# A fitted model's guesses for possibly hypothetical materials

We ran ML-r2SCAN+rVV10 on amorphous Si57Na15Y15Sr13 oxide (remark: a learned potential made the glass) and found that its density is 3.2 g/cm^3.
When a H atom occupying a P lattice site in monoclinic IrP2 (space group P21/c, #14) is calculated with ML-HSE06 (remark: further charges may be stable), the (+1/0) level relative to the valence band maximum is 0.5 eV.
When orthorhombic CaSbS2Br (space group Pnma, #62) is calculated with ML-r2SCAN+rVV10, the heat of formation is -1.3 eV per atom.
When Sc3RuC4 on BAs(001) is calculated with ML-r2SCAN, the interface energy per unit area is 0.1 J m⁻².
When monoclinic KCo(HGeO2)3 (space group C2, #5) is calculated with ML-r2SCAN+U (remark: without LO-TO splitting), the ω_max(Γ) is 2555 cm⁻¹.
When orthorhombic PbTiO3 (space group Cmc21, #36) (temperature: 300) is calculated with ML-r2SCAN, the isotropic average of the lattice thermal conductivity tensor at 300 K without isotopic disorder (phonon Boltzmann equation, r2SCAN meta-GGA) is 2.9 W/mK.
When rhombohedral RaB2H6 (space group R3m, #160) is calculated with ML-r2SCAN+rVV10, the isotropic average of the lattice thermal conductivity tensor at 300 K without isotopic disorder (phonon Boltzmann equation, r2SCAN meta-GGA) is 2.3 W/mK.
When a W3Pb/a-Al2O3 stack, interfacial oxygen 7 nm⁻² is calculated with ML-r2SCAN (remark: a learned potential made the glass; this method failed a lab check), the WF_eff is 4.9 eV.
We ran ML-r2SCAN on tetragonal Sr2PdAg3In4 (space group P-4m2, #115) and found that its heat of formation is -0.4 eV per atom.
When cubic NiCo2Se4 (space group Fd-3m, #227) is calculated with ML-PBEsol, the intrinsic resistivity at 300 K is 48 μΩ cm.
When monoclinic Ba3TaO6 (space group C2/m, #12) is calculated with ML-HSE06, the estimated Eg is 0.0 eV.
When a largely disordered Ti3Ni/a-HfSiO4 stack is calculated with ML-r2SCAN (remark: a learned potential made the glass), the unrelaxed Wad is 3.4 J m⁻².
We ran ML-PBEsol on tetragonal In5Ge3 (space group I4/mmm, #139) and found that its estimated Eg is 0.0 eV.
When rhombohedral Mg5Zr3Zn2Ga4Au18 (space group R3m, #160) is calculated with ML-r2SCAN, the estimated Eg is 0.0 eV.
We ran ML-r2SCAN on Gd2TaO5 (space group Cm) (remark: without LO-TO splitting) and found that its ω_max(Γ) is 756 cm⁻¹.
We ran ML-r2SCAN on ZnGaGeP3 (space group C222) (temperature: 300) and found that its isotropic average of the lattice thermal conductivity tensor at 300 K without isotopic disorder (phonon Boltzmann equation, r2SCAN meta-GGA) is 50 W/mK.